## Sr2CdTeO6 in Fm-3m
ML-r²SCAN results
total (electronic + ionic) dielectric constant: 20.1